# Output of a DFT surrogate for materials that may not exist (not calculations)

| compound | theory | remark | result |
|---|---|---|---|
| Al0.875Ga0.125As0.5625P0.4375–Si0.75Ge0.25 heterointerface, strained to GaAs (110) | ML-HSE06 + SOC | this method failed a lab check | conduction band offset of Si0.75Ge0.25 with respect to Al0.875Ga0.125As0.5625P0.4375 -0.25 eV |
| In0.125Al0.5Ga0.375As0.25Sb0.75–In0.9375Ga0.0625As0.625P0.375 heterointerface, strained to GaP0.875Sb0.125 (001) | ML-HSE06 + SOC | this method failed a lab check | conduction band offset of In0.9375Ga0.0625As0.625P0.375 with respect to In0.125Al0.5Ga0.375As0.25Sb0.75 -0.37 eV |
| Hg0.5Zn0.5Te–MgTe heterointerface, strained to MgTe (110) | ML-HSE06 + SOC | this method failed a lab check | conduction band offset of MgTe with respect to Hg0.5Zn0.5Te 1.49 eV |
| Zn0.9375Cd0.0625S0.375Te0.625–In0.5Al0.5As0.5625P0.4375 heterointerface, strained to In0.25Al0.75As (001) | ML-HSE06 + SOC | this method failed a lab check | conduction band offset of In0.5Al0.5As0.5625P0.4375 with respect to Zn0.9375Cd0.0625S0.375Te0.625 -0.07 eV |
| In0.3125Ga0.6875As–In0.5625Ga0.4375As heterointerface, strained to In0.25Ga0.75As (001) | ML-HSE06 + SOC | this method failed a lab check | conduction band offset of In0.5625Ga0.4375As with respect to In0.3125Ga0.6875As -0.09 eV |
| In0.5625Ga0.4375As–AlP0.125Sb0.875 heterointerface, strained to GaSb (001) | ML-HSE06 + SOC | this method failed a lab check | conduction band offset of AlP0.125Sb0.875 with respect to In0.5625Ga0.4375As 1.19 eV |
| Zn0.3125Cd0.6875Te–MgS0.375Te0.625 heterointerface, strained to MgSe0.1875Te0.8125 (110) | ML-HSE06 + SOC | this method failed a lab check | conduction band offset of MgS0.375Te0.625 with respect to Zn0.3125Cd0.6875Te 0.33 eV |
| Al0.6875Ga0.3125As–Al0.875Ga0.125As0.5P0.5 heterointerface, strained to GaAs (110) | ML-HSE06 + SOC | this method failed a lab check | conduction band offset of Al0.875Ga0.125As0.5P0.5 with respect to Al0.6875Ga0.3125As -0.24 eV |
| InAs/In0.3125Ga0.6875As0.875Sb0.125 on InP(001) | ML-HSE06 + SOC | this method failed a lab check | conduction band offset of In0.3125Ga0.6875As0.875Sb0.125 with respect to InAs 0.22 eV |
| InP–Al0.6875Ga0.3125As0.4375Sb0.5625 heterointerface, strained to GaSb (001) | ML-HSE06 + SOC | this method failed a lab check | conduction band offset of Al0.6875Ga0.3125As0.4375Sb0.5625 with respect to InP 0.70 eV |
| InAs–In0.375Al0.625As heterointerface, strained to InAs0.6875P0.3125 (001) | ML-HSE06 + SOC | this method failed a lab check | conduction band offset of In0.375Al0.625As with respect to InAs 0.81 eV |
| In0.4375Al0.5625As–Al0.75Ga0.25As0.4375Sb0.5625 heterointerface, strained to InP (001) | ML-HSE06 + SOC | this method failed a lab check | conduction band offset of Al0.75Ga0.25As0.4375Sb0.5625 with respect to In0.4375Al0.5625As 0.42 eV |
| Al0.875Ga0.125As–In0.5625Ga0.4375As heterointerface, strained to GaAs (001) | ML-HSE06 + SOC | this method failed a lab check | conduction band offset of In0.5625Ga0.4375As with respect to Al0.875Ga0.125As -0.59 eV |
| InAs–In0.5625Al0.4375As0.3125Sb0.6875 heterointerface, strained to InP (001) | ML-HSE06 + SOC | this method failed a lab check | conduction band offset of In0.5625Al0.4375As0.3125Sb0.6875 with respect to InAs 0.95 eV |
| In0.1875Ga0.8125As0.625Sb0.375–In0.8125Ga0.1875As0.375P0.625 heterointerface, strained to InP (001) | ML-HSE06 + SOC | this method failed a lab check | conduction band offset of In0.8125Ga0.1875As0.375P0.625 with respect to In0.1875Ga0.8125As0.625Sb0.375 -0.11 eV |
| Al0.6875Ga0.3125P0.875Sb0.125–Si0.25Ge0.71875Sn0.03125 heterointerface, strained to In0.3125Ga0.6875As (001) | ML-HSE06 + SOC | this method failed a lab check | conduction band offset of Si0.25Ge0.71875Sn0.03125 with respect to Al0.6875Ga0.3125P0.875Sb0.125 0.07 eV |
| In0.75Al0.25Sb–In0.8125Al0.1875As heterointerface, strained to In0.9375Ga0.0625As (001) | ML-HSE06 + SOC | this method failed a lab check | conduction band offset of In0.8125Al0.1875As with respect to In0.75Al0.25Sb -0.78 eV |
| In0.125Ga0.875As0.375P0.625–Al0.375Ga0.625As heterointerface, strained to GaAs (001) | ML-HSE06 + SOC | this method failed a lab check | conduction band offset of Al0.375Ga0.625As with respect to In0.125Ga0.875As0.375P0.625 0.10 eV |
| MgS–AlP heterointerface, strained to Ge (110) | ML-HSE06 + SOC | this method failed a lab check | conduction band offset of AlP with respect to MgS -0.51 eV |
| In0.8125Al0.1875As–In0.5Al0.125Ga0.375As heterointerface, strained to GaSb (001) | ML-HSE06 + SOC | this method failed a lab check | conduction band offset of In0.5Al0.125Ga0.375As with respect to In0.8125Al0.1875As -0.03 eV |
| In0.5625Ga0.4375As0.75Sb0.25–AlSb heterointerface, strained to GaAs0.5Sb0.5 (001) | ML-HSE06 + SOC | this method failed a lab check | conduction band offset of AlSb with respect to In0.5625Ga0.4375As0.75Sb0.25 0.77 eV |
| In0.75Ga0.25As0.1875P0.8125/GaAs0.3125Sb0.6875 on In0.8125Ga0.1875As(001) | ML-HSE06 + SOC | this method failed a lab check | conduction band offset of GaAs0.3125Sb0.6875 with respect to In0.75Ga0.25As0.1875P0.8125 0.23 eV |
| Si0.875Sn0.125–ZnS0.5Se0.3125Te0.1875 heterointerface, strained to Si (110) | ML-HSE06 + SOC | this method failed a lab check | conduction band offset of ZnS0.5Se0.3125Te0.1875 with respect to Si0.875Sn0.125 0.54 eV |
| AlAs0.4375P0.5625–In0.0625Al0.4375Ga0.5As heterointerface, strained to GaAs (110) | ML-HSE06 + SOC | this method failed a lab check | conduction band offset of In0.0625Al0.4375Ga0.5As with respect to AlAs0.4375P0.5625 0.39 eV |
| Cd0.0625Mg0.9375S0.125Te0.875/CdS0.375Se0.625 on CdTe(001) | ML-HSE06 + SOC | this method failed a lab check | conduction band offset of CdS0.375Se0.625 with respect to Cd0.0625Mg0.9375S0.125Te0.875 -1.46 eV |
| InAs–AlAs0.8125P0.1875 heterointerface, strained to InP (001) | ML-HSE06 + SOC | this method failed a lab check | conduction band offset of AlAs0.8125P0.1875 with respect to InAs 0.70 eV |
| In0.25Ga0.75As–In0.3125Al0.6875As heterointerface, strained to InP (001) | ML-HSE06 + SOC | this method failed a lab check | conduction band offset of In0.3125Al0.6875As with respect to In0.25Ga0.75As 0.73 eV |
| GaAs0.625P0.375–Cd0.25Mg0.75S heterointerface, strained to GaAs (001) | ML-HSE06 + SOC | this method failed a lab check | conduction band offset of Cd0.25Mg0.75S with respect to GaAs0.625P0.375 -0.03 eV |
| CdSe0.875Te0.125–In0.0625Al0.9375As0.375Sb0.625 heterointerface, strained to InP (001) | ML-HSE06 + SOC | this method failed a lab check | conduction band offset of In0.0625Al0.9375As0.375Sb0.625 with respect to CdSe0.875Te0.125 1.06 eV |
| In0.8125Al0.1875As–AlAs0.5Sb0.5 heterointerface, strained to GaSb (001) | ML-HSE06 + SOC | this method failed a lab check | conduction band offset of AlAs0.5Sb0.5 with respect to In0.8125Al0.1875As 0.82 eV |
| In0.4375Ga0.5625As0.75P0.25/Al0.375Ga0.625As0.5P0.5 on In0.5625Al0.4375As0.3125Sb0.6875(001) | ML-HSE06 + SOC | this method failed a lab check | conduction band offset of Al0.375Ga0.625As0.5P0.5 with respect to In0.4375Ga0.5625As0.75P0.25 0.34 eV |
| In0.5Ga0.5As–In0.3125Ga0.6875As0.6875Sb0.3125 heterointerface, strained to In0.25Al0.75As (001) | ML-HSE06 + SOC | this method failed a lab check | conduction band offset of In0.3125Ga0.6875As0.6875Sb0.3125 with respect to In0.5Ga0.5As 0.18 eV |